Output of a DFT surrogate for materials that may not exist (not simulated directly).

Calculations on the (10-17) surface of MgB9N (R-3m) (from the bulk band edges) with ML-r²SCAN yield an ionization potential (IP) of 5.26 eV.

With ML-r²SCAN, we obtain for the copper–tantalum anti-site defect pair in TaRh9Cu2 (P4/mmm, no. 123) (charge: 0) an antisite pair formation energy (nearby sites) of -0.29 eV.

Calculations on an Al3Sc(111)/tetragonal zirconia-type ZrO2(001) stack with ML-r2SCAN+rVV10 (remark: this method failed a lab check) yield an interface separation energy of 1.39 J/m².

Calculations on Hf0.43Al0.39Si0.18O1.038N0.511 glass with ML-r2SCAN+rVV10 (remark: a learned potential made the glass) yield a mass per unit volume of 6.39 g cm⁻³.

Calculations on K6TaBr3O5 (C2/m) with ML-r²SCAN yield a heat of formation of -2.04 eV atom⁻¹.

Calculations on a ZnSe(110) (F-43m)/CaSe(100) (Fm-3m) stack with ML-r2SCAN+rVV10 with HSE06 band edges yield a VBO (ZnSe − CaSe) of -0.11 eV.

With ML-r2SCAN+rVV10, we obtain for a Ru(0001)/diamond-type C(111) stack (remark: this method failed a lab check) an interface separation energy of 2.70 J/m².

Calculations on Rb6Ra3W5O21 (R-3c, no. 167) with ML-r²SCAN yield a mean κ_lat at 300 K with no phonon–isotope scattering (r2SCAN phonon BTE) of 0.57 W m⁻¹ K⁻¹.

Calculations on a bilayer of LiClO2 with ML-r2SCAN+rVV10 (remark: this method failed a lab check) yield a separation energy per unit area of 0.285 J/m².

With ML-HSE06+SOC, we obtain for Al0.6875Ga0.3125P/In0.5625Ga0.4375P on GaAs(001) (remark: this method failed a lab check) a VBO (Al0.6875Ga0.3125P − In0.5625Ga0.4375P) of -0.24 eV.

With ML-r2SCAN+rVV10, we obtain for a (0001) slab of Y2Al3In3S12 (P-31c, no. 163) an ionization potential (IP) of 6.84 eV.

Calculations on 47HfO2–27ZrO2–26TiO2 glass (mol%) with ML-r2SCAN+rVV10 (remark: a learned potential made the glass) yield an elastic modulus (E) of 140 GPa.

With ML-r2SCAN+rVV10 with HSE06 band edges, we obtain for a Cr2O3(0001) (R-3c)/CuBr(0001)B (P63mc) stack, fit 2 a VBO (Cr2O3 − CuBr) of -0.99 eV.

With ML-r2SCAN+U, we obtain for Rb2Cu3CoF12 (C2/m, no. 12) a heat of formation of -2.21 eV atom⁻¹.

With ML-r²SCAN, we obtain for a (31-1) slab of GaBO3 (C2/m, no. 12) an ionization potential (IP) of 7.42 eV.

With ML-HSE, we obtain for Li2ReF6 (P42/mnm, no. 136) an estimated band-gap energy of 3.89 eV.

With ML-r2SCAN+rVV10, we obtain for amorphous B56Hf26Si18 oxide (remark: a learned potential made the glass) an energy of formation from the elements of -2.93 eV atom⁻¹.

Calculations on bilayer sulfur (group 64) with ML-r2SCAN+rVV10 (remark: this method failed a lab check) yield a separation energy per unit area of 0.266 J/m².

With ML-r²SCAN, we obtain for HfSeS (P-3m1, no. 164) a heat of formation of -1.66 eV atom⁻¹.

Calculations on a (20-1) slab of PbAmI4 (C2/m, no. 12) with ML-r2SCAN+rVV10 yield an ionization potential (IP) of 4.31 eV.

With ML-r2SCAN with HSE06 band edges, we obtain for the ScRh/Si(100) interface, with O segregation (remark: this method failed a lab check) an n-type Schottky barrier height of 0.29 eV.

With ML-RPBE, we obtain for a (110) slab of Pu2Ti2VBiAu6 (P1, no. 1) a RPBE ΔE_ads(*N) of -0.99 eV.

With ML-r²SCAN, we obtain for 44.9La2O3–55.1HfO2 glass (mol%) (remark: a learned potential made the glass) a static dielectric constant of 23.4.

With ML-r²SCAN, we obtain for Lu3InCu2Ni2Hg (Pm, no. 6) a plasma energy ħω_p of 3.93 eV.